Surrogate-model predictions

formula & system & theory & binding energy evaluated at the conduction band's bottom [eV] \\
\hline
α-GaN & one I atom in place of a host N atom adjacent to substitutional Hf on the Ga site & estimated HSE06 & 0.21 \\